Approximate values from a learned model.

crystal & space group & method & mean electron mass [electron masses] \\
\hline
C18H18FNO & P-1 & ML-r2SCAN+rVV10 & 6.9 \\
AcHO & P-1 & ML-r2SCAN+rVV10 & 0.87 \\